Crystal  Symmetry  Theory  Remark  Result
L12 ScRh3 (110)/tetragonal InGaP2 (100) [zincblende (110)] contact  -  ML-r2SCAN+rVV10 with HSE06 band edges  this method failed a lab check  electron barrier 0.93 eV
BiAlMoO6  #33  ML-r2SCAN+U  -  bulk modulus 140 GPa
bcc V (110)/cubic ZnS (110) contact, coincidence cell 3  -  ML-r2SCAN+rVV10 with HSE06 band edges  this method failed a lab check  electron barrier 0.69 eV
ZnBiSb  #160  ML-r2SCAN+rVV10  -  shear modulus 17.1 GPa